crystal; symmetry; case; theory; remark; result
CoNSe; Pbca; -; ML-r²SCAN; -; electron effective mass 2.08 m0
Mg2CoH7; Fm-3m; -; ML-r²SCAN; -; estimated band gap 2.79 eV
(1 0 1)-oriented ordered Mg0.5Zn0.5Se surface; P-4m2, #115; -; ML-RPBE; -; CO adsorption energy using the revised PBE functional of Hammer, Hansen and Nørskov -0.32 eV
GaAl3; I4/mmm; -; ML-r²SCAN; -; intrinsic resistivity at 300 K 4.31 μΩ·cm
Pm-3m YZn(100) on I-4 Cu2ZnSnSe4(001), fit 2; -; -; ML-r²SCAN+rVV10; this method failed a lab check; ideal work of separation (W_sep) 3.28 J/m²
Ti6Al3Co3Ge5; P-4m2; -; ML-PBEsol; -; estimated band gap 0.00 eV
Ta5Si3 (pentatantalum trisilicide); P63/mcm, #193; (10-12) face; ML-r²SCAN; -; work function Φ 4.37 eV
BaNiCu; P21/m; -; ML-r²SCAN+rVV10; -; plasma frequency 2.79 eV
Te-Ge-Si-S glass (24 at.% Ge, 24 at.% Si and 21 at.% S, balance Te); -; -; ML-r²SCAN+D3; a learned potential made the glass; estimated E_g excluding tail states 1.39 eV
Tl3AsO4; Cmcm; (110) surface; ML-r²SCAN+rVV10; -; surface energy 0.28 J/m²
Li2HfS3; C2/m; -; ML-HSE06; -; ε_inf 5.80
interface between AuCu3 and AlP(001); -; -; ML-r²SCAN; -; interface energy per unit area 0.95 J/m²